Estimated by a model fitted to DFT

ML-predicted r²SCAN gives migration of the P<sub>Mo</sub>–Va<sub>Mo</sub> pair in bcc molybdenum a migration barrier of 1.41 eV.

surrogate r²SCAN predicts that Ta hopping between interstitial positions in zinc blende gallium arsenide (1+ charge state) has a migration barrier of 1.59 eV.

surrogate HSE06 gives Li hopping between interstitial positions in zinc blende ZnS (1+ charge state) a migration barrier of 0.58 eV.

surrogate r²SCAN predicts that migration of the Y<sub>C</sub>–Va<sub>C</sub> pair in diamond-cubic carbon (1- charge state) has a migration barrier of 9.47 eV.

ML-estimated r²SCAN predicts that Zr hopping between interstitial positions in diamond-cubic silicon (2+ charge state) has a migration barrier of 1.79 eV.

ML-predicted r²SCAN predicts that migration of the K<sub>Zr</sub>–Va<sub>Zr</sub> pair in rock salt zirconium nitride has a migration barrier of 3.57 eV.

estimated r²SCAN predicts that He hopping between interstitial positions in zinc blende indium phosphide (neutral charge state) has a migration barrier of 0.8 eV.

ML-estimated HSE06 gives P hopping between interstitial positions in 3C-silicon carbide (1- charge state) a migration barrier of 1.63 eV.

ML-HSE06 gives Y hopping between interstitial positions in wurtzite aluminum nitride (3+ charge state) a migration barrier of 1.68 eV.

ML-estimated r²SCAN gives Br migration by the vacancy mechanism in Co in P63/mmc (hcp, on Co's site, paired with a vacancy of Co) a migration barrier of 0.87 eV.

ML-r²SCAN predicts that Hf hopping between interstitial positions in zinc blende ZnSe (4+ charge state) has a migration barrier of 1.76 eV.

surrogate HSE06 predicts that Hf migration by the vacancy mechanism in CdTe in F-43m (zinc-blende, on Cd's site, paired with a vacancy of Cd, charge -2) has a migration barrier of 1.48 eV.

estimated r²SCAN predicts that Ru hopping between interstitial positions in zinc blende ZnTe (2+ charge state) has a migration barrier of 1.13 eV.

surrogate r²SCAN predicts that migration of the Al<sub>Si</sub>–Va<sub>Si</sub> pair in orthorhombic nickel monosilicide has a migration barrier of 1.62 eV.

ML-predicted HSE06 predicts that Au hopping between interstitial positions in zinc blende gallium phosphide (1+ charge state) has a migration barrier of 0.51 eV.

ML-predicted r²SCAN predicts that migration of the Mn<sub>N</sub>–Va<sub>N</sub> pair in WC-type tantalum nitride has a migration barrier of 4.87 eV.